This document contains no calculations or measurements, only machine-learned estimates of what each named method would give. Some random noise has been added.

The ML-DFT (r2SCAN) functional places the work of separation for a film of Mo(110) on KCl(001) with O at a dose of 1.0e15 cm^-2 at the interface (remark: not checked against measurements) at 0.0 J/m2.
Property: relaxed work of adhesion; system: Ba(110) deposited over N at 13.4 atoms per nm² on TaN-terminated Ta₂N(101̄1) (remark: this method has passed no lab check, and failed one on pairs that react); ML-r²SCAN+rVV10 value: 2.3 J/m2.
The ML-DFT (r2SCAN) prediction for the separation energy per unit area (after relaxation, impurity kept on the side that minimizes the energy) of the K(110)-on-TiAl-terminated Ti₃AlC(001) interface carrying B impurities at 5.8e14 cm⁻² (remark: not checked against measurements) is about 1.0 J/m2.
Using ML-r²SCAN+rVV10, we find that the work of adhesion (energy per area to part the interface into relaxed surfaces, leaving the impurity where the energy is lower) for a layer of Sn(100) on a substrate of WSi₂(001) with 8.8 atoms/nm² of B sandwiched between them (remark: this method has passed no lab check, and failed one on pairs that react) is 1.40 J/m2.
ML-r²SCAN+rVV10 puts the work of separation (relaxed, with the impurity staying on whichever surface gives the lower energy) for the interface between Sn(100) and B-terminated ScB₂(0001) containing 1.25 ML of F (remark: this method has passed no lab check, and failed one on pairs that react) at about 0.8 J/m2.
When the Al(111)/HfSi₂(101) interface after the addition of H at an areal density of 12.0 nm^-2 (remark: this method has passed no lab check, and failed one on pairs that react) is treated with ML-r²SCAN+rVV10, the relaxed film-substrate work of separation is 1.2 J/m2.
We consider Bi(0001) on NbO(110) with 0.92 ML of B between them (remark: not checked against measurements), for which the ML-DFT (r2SCAN) work of adhesion (energy per area to part the interface into relaxed surfaces, leaving the impurity where the energy is lower) is about 0.71 J/m2.
The predicted impurity-modified work of separation for the interface between Cu(001) and VN(110) containing 1.2e15 Mn atoms per square centimetre (remark: not checked against measurements), using ML-DFT (r2SCAN), is 3.1 J/m2.
Checked the ML-DFT (r2SCAN) relaxed work of adhesion for Pt(001) on TeO₂(101) with an amount of Al equivalent to 0.59 ML where the two meet (remark: not checked against measurements) and got 2.4 J/m2.
Property: relaxed separation work; system: Ga(010) on ThO₂(110) with Mn impurities at 5.4e14 cm⁻² between them (remark: this method failed a lab check: a work of adhesion's change between two substrates); ML-r²SCAN+rVV10 value: 0.91 J/m2.
